# ML estimates for known or invented materials (not simulated directly)

When As2STe3Y6 (C2/m) is calculated with ML-r2SCAN+rVV10, the shear modulus is 47 GPa.
We ran ML-r2SCAN+rVV10 on non-crystalline tantalum tungsten oxynitride (Ta0.85W0.15O1.538N0.691) (remark: a learned potential made the glass) and found that its formation energy is -2.3 eV/atom.
When Hf2Cu on Ga2AsP(110) is calculated with ML-r²SCAN, the interface energy is -0.2 J/m².
When the Os(10-10)/single-layer PtSe2 junction is calculated with ML-r2SCAN+rVV10, the unrelaxed work of separation is 2.4 J/m².
We ran ML-HSE on BiO6SnTiTl (F-43m) and found that its estimated band gap is 2.4 eV.
When an aluminum-for-sulfur substitution (Al_S) in strontium trisulfide (SrS3) (P-421m) (growth conditions most conducive to defect formation) is calculated with ML-r2SCAN with HSE06 band edges (remark: further charges may be stable), the formation energy with Fermi level in mid gap is 2.9 eV.
When Y5Ir2Pb (I4/mcm) is calculated with ML-r²SCAN, the plasma frequency is 2.2 eV.
We ran ML-r²SCAN on Al2CaO6Si (P-1) (remark: without LO-TO splitting) and found that its highest zone-center phonon is 1018 cm⁻¹.
We ran ML-r2SCAN+rVV10 with HSE06 band edges on P42/nmc ZrO2(100) on Fm-3m LiBr(110), fit 2 and found that its valence offset (film less substrate) is -1.1 eV.
We ran ML-r²SCAN on the (021) face of barium tetrafluorostannate (BaSnF4) (Cmcm) (from the bulk band edges) and found that its ionization energy is 5.8 eV.
When KSnBi (P63mc) is calculated with ML-HSE, the estimated band gap is 0.3 eV.
We ran ML-HSE on Al3Ba2NdO8 (C2/c) and found that its static dielectric constant is 14.
When C12H20P6O8S2Zn (C2/m) is calculated with ML-r2SCAN+rVV10, the electron effective mass is 4 electron masses.
When MgFe4P2O12 (R3m) is calculated with ML-r2SCAN+U, the shear modulus is 62 GPa.
When iron diffusion via vacancies in CoFeGe4 (I422) (path: the easiest) is calculated with ML-r2SCAN on a learned potential's paths, the migration barrier is 1.7 eV.
We ran ML-r²SCAN on Ni3PdSn4 (Pmm2) and found that its plasma frequency is 5.7 eV.